Machine-learning estimates for possibly hypothetical materials.

ML-r2SCAN meta-GGA gives PdCrO4 (space group P2/c) a Weiss constant θ of -68 K.